Estimates, from a fitted model

# ML-estimated C12 [GPa]; ML-estimated Debye temperature θ_D [K]; ML-estimated enthalpy of formation from the elements [eV/atom]
Hf2V5GeB2, 113, 450, -0.60
In3Ag5TeS6, 41.1, 180, -0.43
Ce0.7Ho0.3, 16.9, 140, -0.07